Estimates, from a fitted model

For each compound: ML-estimated elastic constant C11 [GPa]; ML-estimated bulk modulus [GPa]; ML-estimated thermal conductivity [W/(cm K)]; ML-estimated Debye temperature Θ_D [K]
Si2H, 80 31.2 0.181 413
Ni0.15Cu0.85, 200 148 2.00 363
Ca2PdBr6, 34 18.6 0.0155 156
Ga12Zr, 100 70 0.248 269
NiP2O6, 160 81 0.058 557
GaIn2P3, 120 74 0.151 336
Pt0.94Au0.06, 350 283 0.51 231
PbMg0.62Nb0.38O3, 170 109 0.0152 352
CsSeI3, 16 10.0 0.00340 102
NaSrF3, 110 55 0.0286 391
Ta0.08V0.92, 240 171 0.178 347
Ir0.6Rh0.4, 524 317 1.46 442
Ag0.76Sb0.24, 110 79 0.338 180
cubic In0.6Al2.4Ga4P7 (space group F-43m), 130 85 0.163 435
CaS0.4Se0.6F0.06, 100 55 0.050 346
RbB6, 340 132 0.380 776